Machine-learning estimates, not calculations

compound  functional  remark  interfacial work of separation [J/m²]
P6₃/mcm Y₅Ge₃(101̄0) on top of P4/mmm CuAu(110)  ML-predicted r2SCAN+rVV10  -  2.89
I4̄2d ZnGeP₂(101) on top of Fm3̄m CdF₂(110)  ML-predicted r2SCAN+rVV10  -  1.04
Fm-3m Rh(111) on I41/a BaAu2O4(110)  ML-predicted r2SCAN+rVV10  this method failed a lab check: work of separation  1.84
I4̄ Cu₂ZnSnS₄(001) on top of Fm3̄m CaO(100)  ML-predicted r2SCAN+rVV10  -  0.95
interface between CuAu(101) and ilmenite-type ZnTiO₃(0001)  ML-predicted r2SCAN+rVV10  this method failed a lab check: a work of adhesion's change between two substrates  1.02
Cmcm BaPd(010) on top of P2/c InNbO₄(010)  ML-predicted r2SCAN+rVV10  this method failed a lab check: work of separation  1.4
Amm2 BaTiO₃(100) on top of Pbca PdSe₂(001)  ML-predicted r2SCAN+rVV10  -  0.63
P4/mmm FePt(001) on top of P1̄ CaGe₂O₅(100)  ML-predicted r2SCAN+rVV10  this method failed a lab check: work of separation  2.08
Fm-3m SrSe(100) on Fm-3m KCl(100)  ML-predicted r2SCAN+rVV10  -  0.62
I4/mmm SrGa4(103) on Im-3m W(110)  ML-predicted r2SCAN+rVV10  -  3.07
Pnma GeSe(100) on top of C2/m Ga₂O₃(100)  ML-predicted r2SCAN+rVV10  -  0.45
Pm3̄m YZn(100) on top of Cmcm BaPd(010)  ML-predicted r2SCAN+rVV10  -  1.35
I4/mcm Ta2B(101) on Fd-3m LiZn(111)  ML-predicted r2SCAN+rVV10  -  2.87
I4/mmm Gd₂BiO₂(001) on top of P4̄2₁c Pd₄Se(100)  ML-predicted r2SCAN+rVV10  -  3.53
Im3̄m Cs(110) on top of I4̄2d CuInS₂(101)  ML-predicted r2SCAN+rVV10  this method failed a lab check: work of separation  1.11
Im3̄m Cr(110) on top of R3̄c LaAlO₃(101̄4)  ML-predicted r2SCAN+rVV10  this method failed a lab check: work of separation  1.87
Pm3̄m YbPd(111) on top of Fddd RuGa₂(001)  ML-predicted r2SCAN+rVV10  this method failed a lab check: work of separation  3.12
P3̄m1 SiTe₂(0001) on top of I4/mcm Mo₅Si₃(110)  ML-predicted r2SCAN+rVV10  -  2.69
interface between CuAu(101) and N-terminated TaN(0001) (tungsten carbide type)  ML-predicted r2SCAN+rVV10  this method has passed no lab check, and failed one on pairs that react  2.07
P6₃/mmc Tc(0001) on top of Fm3̄m HfN(100)  ML-predicted r2SCAN+rVV10  -  3.59
Pm-3m Ni3Si(111) on Pm-3m ScAl3(111)  ML-predicted r2SCAN+rVV10  -  3.54
P6̄2m Pd₂Si(112̄1) on top of Fd3̄m ZrMo₂(111)  ML-predicted r2SCAN+rVV10  -  4.42
I4/mcm W5Si3(110) on P63/mmc PtSn(10-10)  ML-predicted r2SCAN+rVV10  -  2.51
P63/mmc Sr(0001) on Pm-3m HoTl(100)  ML-predicted r2SCAN+rVV10  -  1.68